Estimated by a model fitted to DFT

Compound, Functional, Remark, Result
F-43m InSb(110) on Fm-3m Na2O(110), estimated r2SCAN+rVV10, -, interface separation energy 0.78 J/m²
Pm-3m RbCaF3(100) on Pa-3 MgTe2(100), estimated r2SCAN+rVV10, -, interface separation energy 0.45 J/m²
Al(111) on N-ended MoN(11−20) (δ-MoN structure), estimated r2SCAN+rVV10, "this method has passed no lab check, and failed one on pairs that react", work of interfacial separation per unit area 2.02 J/m²
Fm-3m Th(111) on P-3m1 CaCd2Sb2(01-11), estimated r2SCAN+rVV10, this method failed a lab check: work of separation, interface separation energy 1.54 J/m²
interface between strontium(111) and Ti-terminated titanium silicon carbide (0001), estimated r2SCAN+rVV10, "this method has passed no lab check, and failed one on pairs that react", work of interfacial separation per unit area 1.79 J/m²
dicobalt silicide (100) [Pnma]/strontium oxide (100) [Fm-3m], estimated r2SCAN+rVV10, this method failed a lab check: work of separation, interface separation energy 1.93 J/m²
Ti2Se(010) [Pnnm]/hafnium(10-10) [P63/mmc], estimated r2SCAN+rVV10, -, interface separation energy 3.23 J/m²
Pnnm InS(100) on Fm-3m Rb2O(110), estimated r2SCAN+rVV10, -, interface separation energy 0.96 J/m²